| compound | space group | functional | remark | result |
|---|---|---|---|---|
| C$_{15}$H$_{13}$N$_{3}$OS$_{2}$ | P-1 | ML-r2SCAN+U | - | E$_{f}$ -0.04 eV per atom |
| KTaO$_{3}$/AgNbO$_{3}$ heterojunction grown on KTaO$_{3}$(001) | - | an ML model of a dielectric-dependent hybrid+SOC | this method failed a lab check | ΔE$_{v}$ (first layer relative to the second layer) -0.89 eV |